cubic ZnTe(110) deposited on tetragonal YPO4(100) by ML-r2SCAN+rVV10 (remark: this method failed a lab check) -> work of separation 0.53 J/m²
Im-3m Li(110) on P-3m1 Co2AlSi2(01-11) by ML-r2SCAN+rVV10 (remark: this method failed a lab check) -> work of separation 2.12 J/m²
cubic SrCl2(111) deposited on hexagonal Hf(0001) by ML-r2SCAN+rVV10 (remark: this method failed a lab check) -> work of separation 1.02 J/m²
monoclinic La2SiO5(010) deposited on monoclinic Ni3Sn4(001) by ML-r2SCAN+rVV10 (remark: this method failed a lab check) -> work of separation 0.89 J/m²
Pm-3m TaIr3(110) on Pbam PbZrO3(001) by ML-r2SCAN+rVV10 (remark: this method failed a lab check) -> work of separation 2.48 J/m²
α-CaF2(111) deposited on monoclinic CaGa4O7(100) by ML-r2SCAN+rVV10 (remark: this method failed a lab check) -> work of separation 1.16 J/m²
C49 ZrSi2(001) deposited on orthorhombic perovskite BaTiO3(100) by ML-r2SCAN+rVV10 (remark: this method failed a lab check) -> work of separation 1.57 J/m²
cubic V3Ge(100) deposited on tetragonal Zr3Te(100) by ML-r2SCAN+rVV10 (remark: this method failed a lab check) -> work of separation 3.64 J/m²
hexagonal MoTe2(0001) deposited on monoclinic BaBiO3(001) by ML-r2SCAN+rVV10 (remark: this method failed a lab check) -> work of separation 0.34 J/m²
trigonal ZrTe2(0001) deposited on tetragonal PdS(001) by ML-r2SCAN+rVV10 (remark: this method failed a lab check) -> work of separation 0.65 J/m²
rhombohedral IrF3(10-14) deposited on cubic Na2Se(110) by ML-r2SCAN+rVV10 (remark: this method failed a lab check) -> work of separation 2.14 J/m²
TaN(10-10) [P-6m2] deposited on BaFe2O2(001) [Pnma] by ML-r2SCAN+rVV10 (remark: this method failed a lab check) -> work of separation 1.98 J/m²
orthorhombic SrZrO3(001) deposited on trigonal MgAl2C2(0001) by ML-r2SCAN+rVV10 (remark: this method failed a lab check) -> work of separation 1.37 J/m²
orthorhombic Ca2SnO4(010) deposited on α-SeO2(100) by ML-r2SCAN+rVV10 (remark: this method failed a lab check) -> work of separation 0.95 J/m²
rhombohedral KLaTe2(10-11) deposited on rhombohedral CaSnF6(01-12) by ML-r2SCAN+rVV10 (remark: this method failed a lab check) -> work of separation 0.59 J/m²
I4/mcm BaTe2(101) on Pm-3n Nb3Au(100) by ML-r2SCAN+rVV10 (remark: this method failed a lab check) -> work of separation 2.35 J/m²